Task: estimate the ML-r2SCAN+rVV10 result for VInSb4O10 (space group P-1, no. 2).
Answer: me* 4.3 mₑ

Q: What does ML-r2SCAN with HSE06's shift give for glassy Hf0.72Mg0.23Al0.05O0.552N0.795 (remark: a learned potential made the glass; this method failed a lab check)?
A: The predicted optical gap E_opt from Tauc extrapolation is 3.21 eV.

Task: estimate the ML-r2SCAN meta-GGA result for Ta5CN2 (space group P-4m2, no. 115).
Answer: plasma energy ħω_p 4.68 eV

Task: estimate the ML-HSE06 hybrid DFT result for CuCdPuO4 (space group R-3m, no. 166).
Answer: formation energy from the elements -1.84 eV per atom

Task: estimate the ML-r2SCAN+U result for TlV3Zn15Co6O31 (space group R3, no. 146).
Answer: G-modulus 50 GPa

Q: What does an ML model of a dielectric-dependent hybrid + spin-orbit coupling give for AgTa0.25Nb0.75O3/SrSn0.5Ti0.5O3 on BiScO3(001) (remark: this method failed a lab check)?
A: The hole barrier from the first layer into the second layer is 1.00 eV.

Q: What does ML-r2SCAN meta-GGA give for Zr3Mn2InAg5 (space group Pc, no. 7)?
A: The bulk modulus K is 103 GPa.

Task: estimate the ML-r2SCAN with HSE06 band edges result for Ni4B3 on CdS(0001) (remark: this method failed a lab check).
Answer: n-SBH 0.24 eV

Task: estimate the ML-HSE06 hybrid DFT result for the ZrF4 (111) surface (space group P21/c, no. 14) (from the bulk band edges).
Answer: ionization potential 11.76 eV

Q: What does ML-r2SCAN with HSE06 band edges give for a selenium-site vacancy (V_Se) in Cd4SeS3 (space group Pmn21, no. 31) (Δμ at the growth limit of lowest defect ΔHf) (remark: further charges may be stable)?
A: The defect formation energy with EF halfway between the VBM and CBM is 1.19 eV.

Task: estimate the ML-r2SCAN meta-GGA result for Ba and Sr on each other's sites in BaSr3Zr4O12 (space group I4mm, no. 107) (charge: 0).
Answer: formation energy of a close antisite pair -0.12 eV

Q: What does ML-vdW-DF3-opt2 give for the Sm10Co2Au3C5 (201) surface (space group Cmmm, no. 65)?
A: The work function φ is 3.10 eV.

Task: estimate the ML-r2SCAN meta-GGA result for a film of MnB on Si (110).
Answer: γ_int 2.28 J/m2

Q: What does ML-r2SCAN meta-GGA give for Ac2Gd6Si6Ge12Rh5 (space group P3m1, no. 156)?
A: The formation energy from the elements is -0.77 eV per atom.

Q: What does ML-r2SCAN meta-GGA give for Zn in Pt at 600 K?
A: The segregation free energy at grain boundaries (ΔF_seg) is 0.01 eV.

Task: estimate the ML-r2SCAN with HSE06's shift result for glassy (ZrO2)0.61(WO3)0.16(PbO)0.13(TeO2)0.1 (remark: a learned potential made the glass; this method failed a lab check).
Answer: predicted optical gap E_opt from Tauc extrapolation 3.95 eV

Task: estimate the ML-r2SCAN+rVV10 result for Sr(111) on Mg-ended KMgF3(001) (cubic perovskite structure) (remark: this method failed a lab check).
Answer: interfacial work of separation 0.50 J/m2

Task: estimate the ML-r2SCAN meta-GGA result for the (120) surface of Li4Hf2O5 (space group P1).
Answer: ionization potential 2.41 eV

Task: estimate the ML-r2SCAN with HSE06 band edges result for Re2P on Si(110), with segregated Li (remark: this method failed a lab check).
Answer: n-SBH 0.38 eV

Task: estimate the ML-r2SCAN+rVV10 result for amorphous Ge30Si19Te51 (remark: a learned potential made the glass).
Answer: volumetric mass density 4.89 g/cm³

Task: estimate the ML-r2SCAN+U result for Ba2U2S7 (space group Fd-3m).
Answer: predicted band gap 0.87 eV

Task: estimate the ML-r2SCAN meta-GGA result for Ti2BeAl (space group P4/mmm, no. 123).
Answer: plasma energy ħω_p 3.50 eV

Task: estimate the ML-r2SCAN+rVV10 result for the CuSc2Te2F4 (111) surface (space group Cmcm, no. 63).
Answer: surface energy per unit area 0.49 J/m2

Q: What does ML-RPBE give for the (0001) surface of Sc8Ti7N14 (space group R-3m)?
A: The RPBE-calculated oxygen adsorption energy ΔE_O* is -0.99 eV.